Rough figures, taken from calculations and perturbed at random

approximate HSE06 run on orthorhombic HfO2 (space group Pca21), F incorporated on the O sublattice neighboring C incorporated on the O sublattice finished: pair binding energy (neutral defects, energy released on pairing) = 2.76 eV
approximate HSE06 run on monoclinic ZrO2, interstitial O neighboring Si incorporated on the Zr sublattice finished: pair binding energy (neutral defects, energy released on pairing) = 0.8 eV
approximate HSE06 run on Ge, substitutional Sb impurity neighboring a substitutional S impurity finished: pair binding energy (S_Ge⁰ + Sb_Ge⁺ ⇌ (S_Ge-Sb_Ge)⁺, energy released on pairing) = 0.7 eV
approximate HSE06 run on tetragonal HfSiO4 (space group I41/amd), N incorporated on the O sublattice neighboring B incorporated on the Si sublattice (remark: B_Si–N_O(+1) has rearranged away from the named sites) finished: pair binding energy (B_Si⁰ + N_O⁺ ⇌ (B_Si-N_O)⁺, energy released on pairing) = 2.84 eV